K5AlW6O22 [C2, no. 5]
functional: ML-r2SCAN
theoretical density: 4.9 g/cm³

AuCa2Sb [P4/nmm, no. 129]
functional: ML-r²SCAN+rVV10
theoretical density: 6.2 g/cm³